However they are worded, all statements below give machine-learned estimates of the named method's results, not calculations or measurements. Some random noise has been added.

Evaluating the binding energy (separated minus paired, all defects neutral) for the sulfur adatom next to arsenic at a site normally held by W in single-layer WS2 with ML-estimated DFT-HSE06 gives 0.9 eV.
Note that the ML-estimated r²SCAN+rVV10 relaxed adhesion energy (work per area to split the interface, minimized over which surface keeps the impurity) for the RuAl(110)/Y-terminated YB2(11-21) (aluminium diboride structure) interface after the addition of hydrogen at a coverage of 0.54 ML (remark: this method has passed no lab check, and failed one on pairs that react) is about 2.25 J m⁻².
At the ML-estimated DFT-r2SCAN level, the dopant segregation energy (best interface site relative to the semiconductor interior, negative if the interface is preferred) for substitutional phosphorus on the Ge site at an interface site in the Au (fcc)/Ge(111) stack (remark: an idealized interface) is -1.0 eV.
For a system consisting of a cluster of three Se and one Al substituted next to a vacancy in diamond cubic Si, the ML-estimated DFT-HSE06 total binding energy (fully separated minus clustered, neutral charge states throughout) is 8.6 eV.
When a nearest-neighbor Sr_Ge–Ti_Ge pair in diamond-cubic Ge is treated with ML-estimated DFT-HSE06, the pairing energy for neutral defects (energy cost of separating the pair) is about 2.59 eV.
The ML-estimated DFT-HSE06 functional places the binding energy Eb (neutral pair from neutral constituents, positive if bound) for Bi on La's site next to Co on Al's site in rhombohedral LaAlO3 (R-3c) at about 0.7 eV.
Note on In(101) on RuSi(110) (caesium chloride structure) with boron at 0.27 monolayer coverage between them (remark: not checked against measurements): impurity-modified work of separation with ML-estimated DFT-r2SCAN is 1.5 J m⁻².
The value we adopt for the ML-estimated DFT-r2SCAN interface segregation energy (referenced to the dopant inside the semiconductor, negative if the best interface site attracts it) of an interface between ScNi and Si(001) containing the Pd_i defect (remark: an idealized interface) is -1.78 eV.
ML-estimated DFT-r2SCAN | interstitial sodium sitting between the Mo3Si film and the Si(110) surface (remark: an idealized interface) | best-site segregation energy | -1.03 eV
In the case of CuPd(110) on PbF2(111) (fluorite structure) with 1.2e15 atoms/cm² of sulfur trapped beneath the film (remark: not checked against measurements), the relaxed separation energy per unit area from ML-estimated DFT-r2SCAN is 0.11 J m⁻².
For LaScO3(100) (orthorhombic perovskite structure) covered first with carbon impurities at 2.9e14 cm⁻² and then with Sr(001) (remark: this method failed a lab check: a work of adhesion's change between two substrates), ML-estimated r²SCAN+rVV10 gives the work of separation (relaxed separated slabs minus the joined interface, per unit area, with the impurity on its preferred side) as about 0.98 J m⁻².
With ML-estimated DFT-r2SCAN, the work of separation (relaxed separated slabs minus the joined interface, per unit area, with the impurity on its preferred side) for Pt(111) bonded to GeO2(110) (rutile structure) with boron at a coverage of 3/4 ML in between (remark: not checked against measurements) is about 1.1 J m⁻².
The ML-estimated DFT-HSE06 functional places the overall binding energy for a single GaTe3V defect in diamond cubic Si (Fd-3m, no. 227) (remark: all defects neutral) at 10.1 eV.
What does ML-estimated DFT-HSE06 give for the E_bind (neutral defects, > 0 is attractive) of the Ga_Si–Ru_Si complex in zinc-blende Si0.5Ge0.5 (alloy in an ordered configuration)? 0.4 eV.
The ML-estimated DFT-HSE06 number for the pair binding energy (neutral pair from neutral constituents, positive if bound) of a F–Sr defect pair (F_i–Sr_Si) in diamond cubic silicon (#227) is 2.29 eV.
In the ML-estimated r²SCAN+rVV10 description of an overlayer of In(101) on N-terminated Ta2N(-12-11) (ε-Fe2N structure) with boron at an areal density of 8.8 nm^-2 at the buried interface (remark: this method has passed no lab check, and failed one on pairs that react), the work of separation (relaxed separated slabs minus the joined interface, per unit area, with the impurity on its preferred side) is about 1.6 J m⁻².
In ML-estimated DFT-r2SCAN, the dopant segregation energy associated with tin occupying one Ge site at the interface that Ge(110) forms with Sr5Ge3 (remark: an idealized interface) is about -0.7 eV.
The interfacial work of separation that ML-estimated r²SCAN+rVV10 assigns to a layer of Sb(0001) on a substrate of CaF2(111) (fluorite structure) with chlorine at an areal density of 7.9 nm^-2 sandwiched between them (remark: this method failed a lab check: a work of adhesion's change between two substrates) is 0.22 J m⁻².
